Compound & Space group & System & Theory & Remark & E_vac − E_CBM [eV] \\
\hline
BaLa₂O₆ & P-31m & (0001)-oriented surface, from the bulk band edges & ML-HSE06 & - & 0.16 \\
CdZnSi₂Sb₄ & I-4 & (101)-oriented surface, from the bulk band edges & ML-r2SCAN & - & 3.73 \\
ZnCd2O3 & R-3m & (0001) surface, from the bulk band edges & ML-HSE06 & - & 4.95 \\
AgAl11O17 & Ama2 & (010) surface, from the bulk band edges & ML-HSE06 & - & 2.83 \\
Pb₂Pd(SSe₄)₂ & P2₁2₁2₁ & (001)-oriented surface, from the bulk band edges & ML-HSE06 & - & 4.25 \\
Rb₂KScH₆ & Fm-3m & (100)-oriented surface, from the bulk band edges & ML-r2SCAN & - & 0.56 \\
FrSeCN & Pnma & (001)-oriented surface, from the bulk band edges & ML-r2SCAN+rVV10 & - & 1.11 \\
Ba4CaGe2N6 & Fddd & (010) surface, from the bulk band edges & ML-HSE06 & - & 0.10 \\
double perovskite Ca₂NiWO₆ & - & (001)-oriented surface, from the bulk band edges & ML-HSE06 & - & 1.07 \\
Na₆CoS₄ & P6₃mc & (11-20)-oriented surface, from the bulk band edges & ML-HSE06 & - & 0.93 \\
CsNSe2O4F2 & P21/c & (10-1) surface, from the bulk band edges & ML-r2SCAN & - & 3.00 \\
bismuth tellurobromide & Pnma & (013)-oriented surface, from the bulk band edges & ML-r2SCAN+rVV10 & - & 4.53 \\
CsPrTiO4 & P4/nmm & (001) surface, from the bulk band edges & ML-HSE06 & 4f levels left out & 0.34 \\
Zn₃PtO₂(BO₃)₂ & Cc & (101)-oriented surface, from the bulk band edges & ML-r2SCAN & - & 4.33 \\
TlCrP₂O₇ & P2₁/c & (001)-oriented surface, from the bulk band edges & ML-HSE06 & - & 3.15 \\
CsCaInS₃ & Cmcm & (021)-oriented surface, from the bulk band edges & ML-HSE06 & - & 2.36 \\
MgGa₂SnAs₄ & I-42m & (110)-oriented surface, from the bulk band edges & ML-HSE06 & - & 4.25 \\
MgHg₂S₃ & Cmc2₁ & (010)-oriented surface, from the bulk band edges & ML-HSE06 & - & 4.90 \\
Li2CrO4 & Pnma & (100) surface, from the bulk band edges & ML-r2SCAN & - & 4.15 \\
NaHf₃Ti₆AlO₂₀ & P2₁/c & (10-2)-oriented surface, from the bulk band edges & ML-r2SCAN & - & 3.92 \\
RaNiF₄ & Cmcm & (110)-oriented surface, from the bulk band edges & ML-r2SCAN & - & 1.71 \\
Rb₂TcF₆ & Fm-3m & (111)-oriented surface, from the bulk band edges & ML-r2SCAN & - & 2.94 \\
V₃Co₂Si₂S₂O₁₆ & C2 & (101)-oriented surface, from the bulk band edges & ML-HSE06 & - & 4.22 \\
Mn2Sb2O7 & C2/m & (111) surface, from the bulk band edges & ML-r2SCAN+U & - & 4.98 \\
barium thioaluminate & Cccm & (110)-oriented surface, from the bulk band edges & ML-HSE06 & - & 2.07 \\
BaSr₂Ta₂O₈ & R-3m & (0001)-oriented surface, from the bulk band edges & ML-HSE06 & - & -0.68 \\
PuI4 & Pbca & (100) surface, from the bulk band edges & ML-r2SCAN+rVV10 & - & 5.98 \\
MgGa2Pd3O8 & Ima2 & (411) surface, from the bulk band edges & ML-HSE06 & - & 4.56 \\
CsBaHf6N9 & P1 & (001) surface, from the bulk band edges & ML-r2SCAN & - & 0.10 \\
SeO3 & Pc & (110) surface, from the bulk band edges & ML-r2SCAN & - & 7.07 \\
AgHf₂(PO₄)₃ & R-3c & (10-14)-oriented surface, from the bulk band edges & ML-HSE06 & - & 2.24 \\
Na₂PdO₃ & C2/m & (20-1)-oriented surface, from the bulk band edges & ML-r2SCAN & - & 3.03 \\